# Neural-network predictions for known or invented materials

Q: What does ML-r2SCAN with HSE06 band edges give for a Fe-on-C antisite defect in FeC3O3S in P-1, No. 2 (at the chemical potential limit most favorable to the defect) (remark: further charges may be stable)?
A: The formation energy with the Fermi level at midgap is 2.29 eV.

Task: estimate the ML-r²SCAN result for RbBa5Hf5NbO18 in Pmmm (remark: without LO-TO splitting).
Answer: top zone-centre optical mode 826 1/cm

Q: What does ML-r2SCAN+rVV10 give for rhombohedral MgAl2Se4(0001) grown on face-centered cubic Rh(111) (remark: this method failed a lab check)?
A: The work of separation (WoS) is 1.03 J m⁻².

Q: What does ML-r2SCAN+rVV10 give for HoRbSiS4 in P212121, No. 19 (remark: 4f levels left out)?
A: The estimated VBM–CBM gap is 3.27 eV.

Q: What does ML-r²SCAN give for the (111) surface of Pt13Cu19 intermetallic in Fm-3m, No. 225?
A: The electron work function is 5.13 eV.

Q: What does ML-r2SCAN+U+rVV10 give for FeBr2I in Imm2, No. 44?
A: The hole effective mass mp* is 1.94 mₑ.

Q: What does ML-r2SCAN+rVV10 give for Al–Si–Ba–B–O glass (15.5 at.% Al, 9.6 at.% Si, 8.8 at.% Ba, 6 at.% B and 60.2 at.% O) (remark: a learned potential made the glass)?
A: The elastic modulus (E) is 61 GPa.

Task: estimate the ML-r²SCAN result for the (001) surface of Mn7V8Ga4Co in Pm.
Answer: surface energy per unit area 1.97 J m⁻²

Q: What does ML-r2SCAN with hybrid band edges give for the GeN0.19O1.71/4H-SiC interface (remark: a learned potential made the glass; this method failed a lab check)?
A: The conduction band offset (Ge1O1.71N0.19 relative to 4H-SiC) is -0.15 eV.

Task: estimate the ML-r²SCAN result for LaMgOP2 in P63/mcm.
Answer: plasma frequency ωp 3.22 eV

Task: estimate the ML-r²SCAN result for Ti/Zr site exchange in Ti9Zr5Rb4Cs6Ge6O45 in P63/m, No. 176 (charge: 0).
Answer: formation energy of a close antisite pair 0.06 eV

Q: What does ML-r²SCAN give for the (411) surface of Zr2Si (dizirconium silicide) in I4/mcm, No. 140?
A: The E_ads(O) from r2SCAN is -3.35 eV.

Task: estimate the ML-r²SCAN result for Ti11NbV9N19 (titanium niobium vanadium nitride) in R3m, No. 160.
Answer: ΔHf -1.64 eV per atom

Task: estimate the ML-r2SCAN+rVV10 result for L21 Co2FeGa(111) grown on hexagonal Mo2GaC(0001) (remark: this method failed a lab check).
Answer: work of separation (WoS) 4.96 J m⁻²

Task: estimate the ML-r2SCAN+rVV10 result for CdBr2 in bilayer form (remark: this method failed a lab check).
Answer: reversible work of separation per unit interface area 0.185 J m⁻²

Q: What does ML-HSE06+SOC give for the ZnO/Ga0.4375Al0.5625N heterojunction, (0001) orientation, at the in-plane lattice constant of GaN (remark: this method failed a lab check)?
A: The CBO (Al0.5625Ga0.4375N relative to ZnO) is 1.05 eV.

Task: estimate the ML-r2SCAN+rVV10 result for the (0001) surface of Al3Zn2Cu3Te8 (aluminum zinc copper telluride) in R3, No. 146.
Answer: surface energy per unit area 0.49 J m⁻²

Q: What does ML-r²SCAN give for ThRb2TeO6 in Fm-3m, No. 225?
A: The ε_elec from r2SCAN is 3.78.

Q: What does ML-HSE06 on a learned potential's paths give for migration of the Al interstitial in Ga3AlTe4 (gallium aluminum telluride) in I-42m, No. 121 (ion charge: 3, path: the easiest)?
A: The diffusion energy barrier is 0.62 eV.

Task: estimate the ML-r²SCAN result for Mn3TeS2 in Ibam, No. 72.
Answer: ε_elec from r2SCAN 6.38

Task: estimate the ML-r2SCAN+rVV10 result for C19H14Cl2O3 in P21, No. 4.
Answer: hole effective mass mp* 10.3 mₑ

Task: estimate the ML-r²SCAN result for Ba3Mg2Mn6In7Co3 in P1.
Answer: estimated VBM–CBM gap 0.00 eV

Task: estimate the ML-r²SCAN result for Mg2TaO4 in Pnnm.
Answer: bulk modulus K 155 GPa

Q: What does ML-r2SCANh give for Rb2NpS3 in C2/m?
A: The static relative permittivity is 9.8.

Task: estimate the ML-r2SCAN+rVV10 with HSE06 band edges result for an AgMg(110) coating on orthorhombic perovskite-structured SrHfO3(001).
Answer: barrier height ΦBn 1.55 eV

Task: estimate the ML-r²SCAN result for Sr5Mg5O13 (strontium magnesium oxide) in P4/m, No. 83.
Answer: shear modulus 64 GPa

Q: What does ML-r2SCAN+rVV10 give for the (203) surface of Ba4AlP4 (barium aluminum phosphide) in P42/nmc, No. 137?
A: The surface energy per unit area is 0.56 J m⁻².

Q: What does ML-DD-r2SCANH with spin-orbit coupling give for NbHoSiO6 in Pmmn, No. 59 (remark: 4f levels left out)?
A: The estimated VBM–CBM gap is 5.89 eV.

Q: What does ML-r²SCAN give for the (001) surface of CdZnTe2 in P-4m2?
A: The IP is 5.37 eV.

Task: estimate the ML-r2SCAN+rVV10 with HSE06 band edges result for monolayer WSSe (S side down) on Ni(111) (remark: this method failed a lab check).
Answer: barrier height ΦBn 0.69 eV

Task: estimate the ML-r²SCAN result for SiN0.389 glass (2.279 g/cm3) (remark: a learned potential made the glass).
Answer: static relative permittivity εr 13.5

Task: estimate the ML-r2SCAN+rVV10 result for As2S3 (diarsenic trisulfide) in P212121, No. 19.
Answer: effective mass of electrons 1.06 mₑ